Surrogate-model predictions

estimated r2SCAN+rVV10 run on VB(010) (Cmcm) on an AlGaN₂(010) (Pmc2₁) [wurtzite (10-10)] substrate (remark: this method failed a lab check: work of separation) finished: work of separation W_sep = 2.86 J/m2
estimated r2SCAN+rVV10 run on Ti₃AlC(100) (Pm3̄m) on a PrHg(110) (Pm3̄m) substrate finished: work of separation W_sep = 2.15 J/m2